The following values are all machine-learning estimates of the named functional's results, rather than calculations or measurements. Some random noise has been added.

[ML-r2SCAN] The solute segregation energy (energy with the dopant at its preferred interface site less that with it in the semiconductor) for the Cd (hcp)/Si(111) interface with an interstitial S atom (remark: an idealized interface) is -2.9 eV.
This section concerns one W atom in an interstitial position at the interface between Ti3Pd5 and Si(110) (remark: an idealized interface), whose energy of segregation (dopant at the optimal interface site minus dopant in the semiconductor) in ML-r2SCAN is -1.25 eV.
Estimated bulk-to-interface segregation energy for the Ru interstitial at the interface between Y2Au and SiGe(110) (remark: an idealized interface) (ML-r2SCAN): about -1.9 eV.
Turning to C occupying one Si site at the Ta2B/Si(001) interface (remark: an idealized interface), the ML-r2SCAN interfacial dopant segregation energy amounts to -0.4 eV.
For a substitutional Mg atom at the interface of Si(111) with an overlayer of WGe2 (remark: an idealized interface), the segregation energy expected from ML-r2SCAN is -3.0 eV.
Method: ML-r2SCAN; property: interface segregation energy; structure: Cu at an interstitial site at the interface that Si(001) forms with RhSi (remark: an idealized interface); value: -1.7 eV.
Method: ML-r2SCAN; property: best-site segregation energy; structure: the NiSi2/Ge(001) heterointerface hosting interstitial Au (remark: an idealized interface); value: -2.2 eV.
Result for substitutional Ga placed at the ScSb (relaxed from COD 1527139)-on-Si(001) interface (remark: an idealized interface), ML-r2SCAN level, dopant segregation energy (positive if the dopant prefers the semiconductor interior to every interface site): -1.1 eV.
Question: For an interface between LaGe and SiGe(110) containing interstitial Au (remark: an idealized interface), what is the best-site segregation energy in ML-r2SCAN? Answer: -3.2 eV.
Based on ML-r2SCAN, the segregation energy per dopant atom for an extra Al atom between lattice sites located at the Si(001)/amorphous La0.8Si0.2O1.6 boundary (remark: an idealized interface; a learned potential made the glass) is estimated at about -0.5 eV.
The ML-r2SCAN number for the dopant segregation energy (best interface site relative to the semiconductor interior, negative if the interface is preferred) of an interstitial Ta atom where VGe2 (CrSi2 type) meets Si(111) (remark: an idealized interface) is about -2.4 eV.
